rhombohedral RbNdSe2(10-11)/trigonal SiO2(10-11) heterojunction, lattice match 2 by ML-r2SCAN+rVV10 with HSE06 band edges (remark: 4f levels left out) -> valence offset (film less substrate) 4.0 eV
cubic Cs2PbCl6(110)/cubic InAs(110) heterojunction by ML-r2SCAN+rVV10 with HSE06 band edges -> valence offset (film less substrate) -2.1 eV
Pnna SnWO4(010) on P63/mmc WS2(0001) by ML-r2SCAN+rVV10 with HSE06 band edges -> valence offset (film less substrate) -0.1 eV
cubic SnTe(110)/hexagonal WS2(0001) heterojunction by ML-r2SCAN+rVV10 with HSE06 band edges -> valence offset (film less substrate) 1.0 eV
I41/amd TaBO4(110) on Fd-3m ZnAl2O4(100), fit 2 by ML-r2SCAN+rVV10 with HSE06 band edges -> valence offset (film less substrate) 0.2 eV
hexagonal SrP(10-10)/cubic SrTiO3(100) heterojunction by ML-r2SCAN+rVV10 with HSE06 band edges -> valence offset (film less substrate) 2.9 eV
tetragonal Zr3GeO8(101)/orthorhombic GeSe(100) heterojunction by ML-r2SCAN+rVV10 with HSE06 band edges -> valence offset (film less substrate) -3.1 eV
cubic TiNiSn(100)/orthorhombic AlGaN2(100) [wurtzite (11-20)] heterojunction by ML-r2SCAN+rVV10 with HSE06 band edges -> valence offset (film less substrate) 1.9 eV
I-42d CdGeAs2(100) on F-43m ZnTe(110) by ML-r2SCAN+rVV10 with HSE06 band edges -> valence offset (film less substrate) 0.3 eV
R-3 ZnPtF6(01-12) on Fm-3m PbS(110) by ML-r2SCAN+rVV10 with HSE06 band edges -> valence offset (film less substrate) -3.7 eV
P21/c SrBiO3(011) on Pnma K2SO4(100) by ML-r2SCAN+rVV10 with HSE06 band edges -> valence offset (film less substrate) 2.9 eV
F-43m InP(110) on Ia-3 In2O3(100) by ML-r2SCAN+rVV10 with HSE06 band edges -> valence offset (film less substrate) 2.1 eV